magnesium vanadium tantalum oxide (MgVTaO₆) (P4₂nm, tetragonal) by ML-r2SCAN -> electron effective mass m* 3 m_e
Y₂Au₄InGa₃ intermetallic (P-4m2, tetragonal) by ML-r2SCAN -> K0 105 GPa
MnOF3 (C2/c) by ML-HSE06 -> ion-clamped dielectric constant 2.5
Pd₅B₂ on germanium (111) by ML-r2SCAN with HSE06 band edges (remark: this method failed a lab check) -> Schottky barrier height for electrons 0.7 eV